Approximate values from a learned model (not calculations):

With ML-r²SCAN, we obtain for TlAsCl$_3$F$_3$ [R-3m] (at 300 K) an isotopically pure κ$_{ph}$ of 0.4 W/(m·K).